Estimated by a model fitted to DFT

{"compound": "rutile GeO2", "space_group": "P42/mnm", "system": "Ni interstitial in the first coordination shell of Ta occupying one Ge site", "method": "ML-HSE06", "binding energy (positive if they attract) (Ta_Ge(+1) + Ni_i(+2) → Ta_Ge–Ni_i(+3)) [eV]": -0.77}
{"compound": "LiTaO3", "space_group": "R3c", "system": "bromine migration by the interstitial mechanism, rhombohedral, charge +3", "method": "surrogate r2SCAN", "migration barrier [eV]": 1.79}